Mg2OS (Pmmn, no. 59) by ML-r2SCAN meta-GGA → minimum lattice thermal conductivity 1.70 W/(m K)
Ta3W2Mn (Cmmm) by ML-r2SCAN meta-GGA → net magnetic moment 0.000 μB per atom
In2GeTe3 (Imm2, no. 44) by ML-r2SCAN meta-GGA → interband ε2 (1.25 eV) 20.3
LaZr2Ag (P4mm) by ML-r2SCAN meta-GGA → lowest plasmon 12.2 eV